# Predictions of a model fitted to DFT (not simulated directly)

compound	space group	functional	remark	result
NiCrO₄ (013)	P2/c	ML-RPBE	-	adsorption energy of atomic nitrogen at the GGA-RPBE level 2.01 eV
Rb₄Li₉CuPbO₉	P321	ML-r²SCAN	-	mh 9.5 m_0
MgRuBi (111)	F-43m	an ML model of the study of adsorption in HSE06 (starting from r2SCAN+rVV10's structures)	-	energy of oxygen adsorption with the Heyd–Scuseria–Ernzerhof (HSE06) functional -0.19 eV
Li3Ca16Cr21Ge7Ir28	P1	ML-r²SCAN	-	ΔEf -0.42 eV atom⁻¹
C₂₇H₂₈AsI₂PPd	P1	ML-r2SCAN+rVV10	-	CBM effective mass 7.2 m_0
Sn (101)/1L-PtTe₂ junction	-	ML-r2SCAN+rVV10	-	work per unit area to rigidly separate the interface 0.53 J m⁻²
RhTe₂/1L-Bi₂Se₃ junction	-	ML-r2SCAN+rVV10 with HSE06 band edges	this method failed a lab check	Schottky barrier to the conduction band -0.38 eV
Ta₇RuSi₁₆ (001)	P222	ML-RPBE	-	adsorption energy of atomic nitrogen at the GGA-RPBE level -1.00 eV